Neural-network predictions (not first-principles results).

Calculations on Al6Ge3S10O5 (P2_1/m) with ML-DFT (r2SCAN) yield an electronic contribution to the dielectric constant from r2SCAN of 4.25. Calculations on the potassium sodium erbium fluoride K2NaErF6 (Fm-3m) with ML-hybrid DFT (HSE06) yield an optical dielectric constant of 1.93. With ML-DFT (r2SCAN), we obtain for K3GaSiO5 (Pna21) an optical dielectric constant of 2.57. With ML-r²SCAN and r²SCAN+rVV10, we obtain for ordered Cs0.25Rb0.75GeI0.75Br2.25 (P1) an optical dielectric constant of 5.37. With ML-hybrid DFT (HSE06), we obtain for Cs3Li2Tl3ZnBr16 (P-1) an optical dielectric constant of 3.60. Calculations on the cesium thorium sulfide Cs2Th2S5 (Cmce) with ML-DFT (r2SCAN) yield an electronic contribution to the dielectric constant from r2SCAN of 5.79. With ML-hybrid DFT (HSE06), we obtain for the calcium platinum oxide CaPtO3 (P2/m) an optical dielectric constant of 5.58. With ML-DFT (r2SCAN), we obtain for Sc2Te2Se (R-3m) an electronic contribution to the dielectric constant from r2SCAN of 10.1. Calculations on ordered Sr0.6Ca0.4O (C2/m) with ML-HSE06, on the structure from r²SCAN yield an optical dielectric constant of 3.36. With ML-DFT (r2SCAN), we obtain for the magnesium aluminum selenide MgAl2Se4 (C2/m) an electronic contribution to the dielectric constant from r2SCAN of 5.49. With ML-hybrid DFT (HSE06), we obtain for ScSi2AgW2O12 (P1) an optical dielectric constant of 3.84. With ML-hybrid DFT (HSE06), we obtain for CaTi3In2F20 (Cm) an optical dielectric constant of 2.17. Calculations on KBe8Hg2SbTe12 (P2/c) with ML-hybrid DFT (HSE06) yield an optical dielectric constant of 7.76. Calculations on the rubidium niobium vanadium fluoride RbNb2VF12 (C222) with ML-r²SCAN and HSE06 yield an optical dielectric constant of 2.23. With ML-hybrid DFT (HSE06), we obtain for Pr2CuO4 (praseodymium cuprate) (I4/mmm) an optical dielectric constant of 4.74. Calculations on the francium potassium vanadium fluoride Fr2KVF6 (R-3m) with ML-hybrid DFT (HSE06) yield an optical dielectric constant of 2.30.